Note: every value here is a machine-learned estimate of the named method's result; none was calculated or measured. Some random noise has been added.

The ML-predicted HSE data give the binding energy (positive if they attract) (between neutral defects) for Zn_Si–Sc_Ge in zinc-blende Si0.5Ge0.5 (alloy in an ordered configuration) as 1.6 eV.
The short answer is that the ML-predicted HSE binding energy of the complex for neutral pair from neutral constituents (positive if bound) for a pair made of W substituting for Si and F substituting for Ge in zinc-blende SiGe (an ordered alloy) is 2.7 eV.
For one Cu atom in an interstitial position bound to the B2V cluster in elemental silicon-I (remark: all defects neutral), the ML-predicted HSE binding energy of the added interstitial is about 3.22 eV.
For La on Si's site next to Pt on Si's site in diamond cubic Si (Fd-3m), we find the ML-predicted HSE binding energy of the complex for neutral pair from neutral constituents (> 0 is attractive) to be 1.42 eV.
We consider a vacancy with two Se and one Be on neighbouring lattice sites in diamond-cubic germanium (Fd3̄m), for which the ML-predicted HSE total complex binding energy (summed formation energies of the neutral constituents minus that of the neutral cluster) is 5.47 eV.
ML-predicted HSE | the (H_i + Y_Ge) complex in zinc-blende Si0.5Ge0.5 (an ordered alloy) | pair binding energy (energy cost of separating the pair) for neutral defects | 2.31 eV
If you need the pairing energy (energy cost of separating the pair) for neutral pair from neutral constituents for a vacancy–lanthanum defect pair (Vac_{Ge}–La_{Ge}) in zinc-blende GeSi (an ordered alloy), ML-predicted HSE gives about 3.06 eV.
The ML-predicted HSE result for the binding energy for neutral defects (positive = bound) of a vanadium substitutional paired with an iron substitutional in Si is 2.7 eV.
What does ML-predicted HSE give for the Eb (energy cost of separating the pair) for neutral pair from neutral constituents of a Fe interstitial defect adjacent to Si-site Au in zinc-blende Si0.5Ge0.5 (alloy with ordered site occupancy)? 1.12 eV.
Evaluating the binding energy of the complex for neutral pair from neutral constituents (energy cost of separating the pair) for a substitutional Na atom neighboring a substitutional Cr atom in Si with ML-predicted HSE gives 1.5 eV.
Note on a defect pair of a vanadium interstitial defect and a C interstitial defect in diamond-cubic Ge: association energy for neutral defects (> 0 is attractive) with ML-predicted HSE is 2.55 eV.
Density functional theory with ML-predicted HSE puts the binding energy (positive if they attract) (between neutral defects) for a Cr interstitial next to As at a substitutional site in diamond-cubic germanium at 0.6 eV.
Within ML-predicted HSE, the E<sub>b</sub> (energy cost of separating the pair) for neutral defects for the Li<sub>Si</sub>–v<sub>Si</sub> pair in zincblende SiGe (F-43m, no. 216, an ordered alloy) comes to about 1.75 eV.
